| Formula | Space group | System | Theory | Remark | Result |
|---|---|---|---|---|---|
| Ta₂Ni/AlN (0001̄) Schottky junction | - | - | ML-r2SCAN with HSE06 band edges | this method failed a lab check | electron barrier 2.34 eV |
| UCuF | #216 | - | ML-r2SCAN | - | shear modulus 31.5 GPa |
| PuS₃ | #11 | - | ML-r2SCAN+rVV10 | without LO-TO splitting | highest zone-center phonon frequency 514 cm⁻¹ |
| Ba3Sr3Pt10 | I-4m2 | (110) surface | ML-r2SCAN | - | surface energy 0.96 J/m² |